Surrogate-model predictions

P63/mmc Co(0001) on Fm-3m Rh(111); surrogate r²SCAN+rVV10; work of separation: 4.59 J/m²
BN(0001) (P6₃/mmc) covered by Co(101̄1) (P6₃/mmc); surrogate r²SCAN+rVV10 (remark: this method failed a lab check: work of separation); work of separation: 0.36 J/m²